Values estimated by a neural network for materials that may not exist

## tetragonal VNiCo6 [P4/mmm, No. 123]
ML-r2SCAN meta-GGA results
log-log slope of magnetic moment versus volume: 1.0

## monoclinic La2PtS6 [C2/m, No. 12]
ML-r2SCAN+SOC results
spin-splitting energy ΔE (VB): 0.0 meV

## U6AgIn [P4/mmm]
ML-r2SCAN meta-GGA results
shear-wave speed cs: 1.8 km/s

## amorphous Sb33Si14Ge16Se37
ML-r2SCAN+rVV10 results
remark: a learned potential made the glass
CN_avg: 3

## tetragonal ScMoRh6 [P4/mmm, No. 123]
ML-r2SCAN meta-GGA results
width of the energy range where the principal components of Re ε differ in sign: 0.00 eV

## orthorhombic La3SiN4F [Pnma, No. 62]
ML-r2SCAN+SOC results
spin-splitting coefficient αVB: 0.000 eV Å

## trigonal Mn3CdSbAs3Pd3 [P-3m1, No. 164]
ML-r2SCAN meta-GGA results
Fermi-level DOS including spin-orbit effects: 0.35 per eV per atom

## GaMo3N5 [P4/mmm]
ML-r2SCAN meta-GGA results
maximum local magnetic moment: 0.5 μ_B

## rhombohedral Na3RuBr3Cl3 [R3, No. 146]
ML-r2SCAN+rVV10 shifted to the HSE06 gap results
optical anisotropy Δn (589 nm): 0.06

## orthorhombic Sc6Ga4Te3O24 [Pnnm, No. 58]
ML-r2SCAN+SOC results
electronic band gap at the r2SCAN+SOC level: 3.4 eV

## orthorhombic YMg4Ag2 [Cmmm, No. 65]
ML-r2SCAN meta-GGA results
plasma frequency along the direction where it is lowest: 5.5 eV

## monoclinic Ta3HfZr2N6 [C2/m, No. 12]
ML-r2SCAN meta-GGA results
average speed of sound: 4.0 km/s

## hexagonal Rb3In2TeAs5 [P63mc, No. 186]
ML-r2SCAN+rVV10 results
average speed of sound: 2.0 km/s

## orthorhombic Li2CoSnSe4 [Pmn21, No. 31], at 300 K
ML-r2SCAN+rVV10 results
Wigner coherence term as a percentage of total κL: 1

## monoclinic Gd2Mo2As4P10Se3 [P21, No. 4]
ML-r2SCAN meta-GGA results
net magnetization: 0.00 μB per atom

## monoclinic TaZrFeSi2 [C2/m, No. 12]
ML-r2SCAN meta-GGA results
shear-wave speed cs: 3.6 km/s

## trigonal MgIrF6 [P-31c, No. 163]
ML-r2SCAN meta-GGA results
valence-band hole effective mass within the ab plane: 17 m_0

## orthorhombic Cs2Sc2BeF10 [Pnma, No. 62]
ML-r2SCAN meta-GGA results
vibrational contribution to the free energy at 100 K: 49 meV per atom

## tetragonal Zr3GeO8 [I-42m, No. 121], substitutional Nb impurity at the Zr site, in the growth that favours it most
ML-r2SCAN with HSE06 band edges results
remark: further charges may be stable
E_form at the VBM (q = +1): -2.4 eV

## cubic SnTe3O8 [Ia-3, No. 206]
ML-r2SCAN+rVV10 results
net magnetization: 0.00 μB per atom

## rhombohedral Mg2GaCr3S8 [R-3m, No. 166]
ML-r2SCAN and HSE06 results
ε_ionic: 4.1

## ZrMoGe [Pnma]
ML-r2SCAN meta-GGA results
elastic constant C11: 288 GPa

## orthorhombic Y2MoO6 [Pmn21, No. 31], Y antisite on the Mo site, in the growth that favours it most
ML-r2SCAN with HSE06 band edges results
remark: further charges may be stable
E_form at the VBM (q = -1): 6.2 eV

## Gd2Sn2O7 [P-1], (001) surface
ML-r2SCAN meta-GGA results
offset of occupied surface levels above the VB edge: 0.42 eV

## tetragonal Sr3MgON2 [P4/mmm, No. 123]
ML-r2SCAN shifted to the HSE06 gap results
index of refraction at 589 nm for light polarized perpendicular to the c-axis: 2.3

## trigonal CaPdTeO6 [P312, No. 149], at 300 K
ML-r2SCAN meta-GGA results
lattice thermal conductivity of a polycrystal with 100 nm grains: 9 W m-1 K-1

## tetragonal Bi5Ru4Rh [P4/mmm, No. 123]
ML-r2SCAN meta-GGA results
ε″ (interband, 0.5 eV): 43

## monoclinic Pd2Zn3Ir8 [C2/m, No. 12]
ML-r2SCAN meta-GGA results
R at λ = 633 nm: 71 %

## orthorhombic Y2Zn2O5 [Pna21, No. 33]
ML-r2SCAN meta-GGA results
elastic constant C33: 193 GPa

## KGaO2 [P21/c]
ML-r2SCAN and r2SCAN+rVV10 results
ε_ionic: 5

## AlCrDyO6 [P42nm], (100) surface
ML-r2SCAN+U results
offset of occupied surface levels above the VB edge: 0.29 eV

## tetragonal Pd2CuSi3 [P4/mmm, No. 123]
ML-r2SCAN meta-GGA results
reflectance at the dip: 52 %